Surrogate-model predictions

diamond-cubic Ge, Sb hopping between interstitial positions, charge state +1 / surrogate DFT-r2SCAN / migration barrier: 0.9 eV
SiC in F-43m, Zr migration by the interstitial mechanism, 3C, charge 0 / ML-estimated DFT-r2SCAN / migration barrier: 1.89 eV
rocksalt TaC, vacancy-assisted diffusion of substitutional O on Ta sites / ML-predicted DFT-r2SCAN / migration barrier: 5.09 eV
α-quartz GeO2, vanadium hopping between interstitial positions, charge state +3 / ML-estimated DFT-r2SCAN / migration barrier: 0.9 eV
ZrO2 in P21/c, B migration by the interstitial mechanism, monoclinic, charge +1 / ML-predicted DFT-HSE06 / migration barrier: 1.18 eV
Y2O3 in Ia-3, B migration by the interstitial mechanism, bixbyite, charge +1 / ML-predicted DFT-r2SCAN / migration barrier: 1.51 eV
corundum Al2O3, Au hopping between interstitial positions, charge state +3 / ML-DFT-r2SCAN / migration barrier: 2.69 eV
HfSiO4 in I41/amd, C migration by the interstitial mechanism, zircon-type, charge 0 / surrogate DFT-r2SCAN / migration barrier: 1.62 eV
wurtzite ZnO, vacancy-assisted diffusion of substitutional As on O sites, charge state -1 / surrogate DFT-HSE06 / migration barrier: 2.96 eV
CdTe in F-43m, N migration by the interstitial mechanism, zinc-blende, charge -1 / ML-estimated DFT-r2SCAN / migration barrier: 1.04 eV
polar orthorhombic HfO2, N hopping between interstitial positions, charge state -3 / ML-estimated DFT-HSE06 / migration barrier: 1.3 eV
ZrN in Fm-3m, Si migration by the vacancy mechanism, rock-salt, on N's site, paired with a vacancy of N / estimated DFT-r2SCAN / migration barrier: 4.13 eV
fluorite-type CaF2, vacancy-assisted diffusion of substitutional Cu on Ca sites, charge state -1 / ML-DFT-r2SCAN / migration barrier: 1.85 eV
ordered zincblende In0.5Ga0.5As, Li hopping between interstitial positions, charge state +1 / ML-predicted DFT-r2SCAN / migration barrier: 0.47 eV